# Predictions of a model fitted to DFT for possibly hypothetical materials

GdB2 on GaN(10-10) by ML-r2SCAN → interface energy 0.73 J/m²
film of Hf<sub>5</sub>Ge<sub>3</sub> on InAlP<sub>2</sub>(110) by ML-r2SCAN → interface energy 0.31 J/m²
film of RhGe on diamond(111) by ML-r2SCAN → interface energy 3.72 J/m²
film of OsO<sub>2</sub> on 6H-SiC(000-1) by ML-r2SCAN → interface energy -3.12 J/m²
film of MoAl<sub>5</sub> on GaSb(110) by ML-r2SCAN → interface energy 1.12 J/m²
VIr on AlSb(110) by ML-r2SCAN → interface energy 0.76 J/m²
film of LaOs<sub>2</sub> on CdTe(001) by ML-r2SCAN → interface energy -0.80 J/m²
film of LaS on ZnTe(110) by ML-r2SCAN → interface energy -0.02 J/m²
film of RuSb on GaAs(110) by ML-r2SCAN → interface energy 0.72 J/m²
film of TaMoN on Si(111) by ML-r2SCAN → interface energy 0.43 J/m²
TiCo3 on AlN(0001) by ML-r2SCAN → interface energy 2.39 J/m²
film of Ti<sub>3</sub>Au on O-terminated diamond(111) by ML-r2SCAN → interface energy -6.11 J/m²